Surrogate-model predictions for materials that may not exist (not calculations).

CuHfSi(210) surface (No. 62) was studied in ML-RPBE, where its ΔE_CO* (RPBE) equals -1.07 eV.